# Learned estimates of DFT results (not simulated directly)

CuCoSnS4 (space group Imma, no. 74), (140)-oriented surface by ML-r2SCAN+rVV10 -> IP 5.43 eV
Cd2MgS3 (space group Cc, no. 9), (010)-oriented surface by ML-r2SCAN+rVV10 -> IP 6.52 eV
HgMnO3 (space group I4, no. 79), (100)-oriented surface by ML-r2SCAN+rVV10 -> IP 6.45 eV
MgGe2Se5 (space group C2, no. 5), (20-1)-oriented surface by ML-r2SCAN+rVV10 -> IP 5.90 eV
Cs2NaAlBi2 (space group Ibam, no. 72), (010)-oriented surface by ML-r2SCAN+rVV10 -> IP 1.85 eV
K2SiP2 (space group Ibam), (010) surface by ML-r2SCAN meta-GGA -> IP 2.51 eV
CaYAlSiO6 (space group Pc, no. 7), (010)-oriented surface by ML-r2SCAN meta-GGA -> IP 6.31 eV
BaMg2F6 (space group P-31m, no. 162), (10-11)-oriented surface by ML-r2SCAN meta-GGA -> IP 8.40 eV
Si2S3 (space group P6122), (10-10) surface by ML-r2SCAN meta-GGA -> IP 6.09 eV
CdGaAgIr6S12 (space group P2), (10-1) surface by ML-r2SCAN meta-GGA -> IP 5.09 eV
CoAl2S4 (space group P-3m1, no. 164), (0001)-oriented surface by ML-r2SCAN+rVV10 -> IP 4.65 eV
TlSr2NO6 (space group R-3, no. 148), (10-10)-oriented surface by ML-r2SCAN meta-GGA -> IP 5.23 eV